Rough figures, taken from calculations and perturbed at random.

Next is Ga in place of Ge or Si at the interface of Si0.5Ge0.5 on Si(110) (1.19×10¹⁴ per cm²) (remark: the alloy is an ordered stand-in), where approximate DFT-r2SCAN puts the energy at the Ge site in bulk Si$_{0.5}$Ge$_{0.5}$ relative to the main interface site at about 0.0 eV.
Here the highest transition-state energy among solute hops for vacancy-mediated ruthenium diffusion on the cobalt sublattice in hcp cobalt metal is given by approximate DFT-r2SCAN as 0.36 eV.
The approximate dielectric-dependent hybrid+SOC data give the VBO (β-AlGaO$_3$ relative to β-Al$_{0.75}$Ga$_{1.25}$O$_3$) for the β-AlGaO$_3$–β-Ga$_{1.25}$Al$_{0.75}$O$_3$ heterointerface, strained to β-AlGaO$_3$ (010) (remark: this method failed a lab check: barrier for holes) as about 0.02 eV.
For C substituting for Ge or Si at the Ge/Si(001) heterointerface (impurity sheet density 1.69×10¹⁴ cm⁻²), approximate DFT-HSE06 gives the E$_{seg}$ (from bulk Ge) as -0.39 eV.
Method: approximate r²SCAN+rVV10 with HSE06 band edges; property: n-type barrier height; structure: cubic RuAl(100)/orthorhombic SrCO$_3$(001) (remark: this method failed a lab check: a barrier's change between two metals on one substrate); value: 2.04 eV.
In approximate r²SCAN+rVV10 with HSE06 band edges, the CBO (GeSe relative to SnS$_2$) associated with a GeSe/SnS$_2$ van der Waals heterostructure (remark: unreliable, as it has next to no gap) is about 0.98 eV.
[approximate DFT-r2SCAN] The grain boundary segregation energy per defect for a 2-fold supercell of the Σ11(113) grain boundary in copper with sulfur replacing the host atom at the most spacious site is -0.30 eV.
For a system consisting of rhombohedral Bi$_2$Te$_2$S(0001) grown on α-Zn$_2$SiO$_4$(21$\bar{3}$1), the approximate r²SCAN+rVV10 with HSE06 band edges VBO (Bi$_2$Te$_2$S relative to Zn$_2$SiO$_4$) is 2.04 eV.
For In substituting for Al or Ga at the AlAs/GaAs(001) interface (impurity sheet density 1.56×10¹⁴ cm⁻²), the approximate DFT-r2SCAN E$_{seg}$ (relative to bulk GaAs) is about -0.09 eV.
Using approximate HSE06 (VASP, unrelaxed), we find that the change in n-type Schottky barrier height for In for Ge in plane 4 (site 3, with 2 Ge and 2 Si as neighbours) at a contact of amorphous Ti0.50(Si,Ge)0.50 on Si0.5Ge0.5, sample 10 is about 0.74 eV.
The predicted n-type barrier height for Zr3Ir on ZnO(000-1) (remark: this method failed its lab check), using approximate r²SCAN with HSE06 band edges, is about -0.30 eV.
We report the approximate PBE0 complex binding energy for N$_{O}^{•••}$ + V$_{O}^{••}$ ⇌ (N$_{O}$-V$_{O}$)$^{•••••}$ (positive if bound) for N on O's site next to a vacancy of O in HfO2 (Pca21) (remark: N_O–v_O(+5) may not be converged; a level of N_O–v_O may be missing) as about -0.26 eV.
The approximate DFT-HSE06 result for the E$_{CBM}$ - E(+1/-1) of Zr on Sc's site in cubic Sc2O3 (Ia-3) is about 0.8 eV.
Approximate DFT-r2SCAN | a Si$_{Zn}$-V$_{Zn}$ pair in zinc(II) oxide | lowest total energy found for defects 4.56 Å apart minus that of the nearest pair in the 0 charge state | about 0.66 eV
The value we adopt for the approximate DFT-r2SCAN unrelaxed W$_{ad}$ of largely disordered PbW on amorphous Al2O3 (remark: a learned potential made the glass) is about 0.6 J/m^2.
